# Machine-learning estimates for known or invented materials (not calculations)

non-crystalline Ge₀.₁₈Si₀.₀₈Se₀.₇₄; ML-r²SCAN+D3 (remark: a learned potential made the glass); formation energy E_f: -0.18 eV atom⁻¹